Output of a DFT surrogate for known or invented materials (not simulated directly).

formula	space group	theory	remark	result
gold(110)–monolayer arsenene interface	-	ML-r2SCAN+rVV10	-	W_ad (unrelaxed) 1.0 J/m^2
amorphous Mg73Ga19In8 oxide	-	ML-r2SCAN+rVV10	a learned potential made the glass	ΔE_f -2.6 eV atom⁻¹
K₇LaIrTa₇O₂₄	F222	ML-r2SCANh	-	formation energy from the elements -2.8 eV atom⁻¹
nickel gallium germanide NiGaGe	F4̄3m	ML-r2SCAN, quasi-harmonic to first order	-	mean linear thermal expansion coefficient at 300 K from r2SCAN 14 ppm/°C
NiFeAs4O8	P-4b2	ML-HSE06, on the structure from r2SCAN+U	-	ion-clamped dielectric constant 3.8
lanthanum indate/lanthanum gallate on a (001) SrTiO₃ substrate	-	an ML model of a dielectric-dependent hybrid with spin–orbit coupling	this method failed a lab check	valence band offset of the first layer with respect to the second layer 0.4 eV
yttrium zirconium nitride YZr₄N₅	R3̄m	ML-r2SCAN, quasi-harmonic to first order	-	mean linear thermal expansion coefficient at 300 K from r2SCAN 7 ppm/°C
Er₃Si₅ on zinc telluride (110)	-	ML-r2SCAN	-	interface energy per unit area 0.0 J/m^2